Estimated by a model fitted to DFT

HfZrO4 (space group Pc), Ga atom occupying a Zr site next to substitutional La on the Zr sublattice, an ordered alloy / ML-predicted HSE06 / E_B (neutral) 1.09 eV
α-Al2O3 (space group R-3c), one P atom in place of a host O atom adjacent to an empty O lattice site / ML-predicted HSE06 / binding energy (attraction positive) for P_O(+5) + v_O(+2) → P_O–v_O(+7) -2.43 eV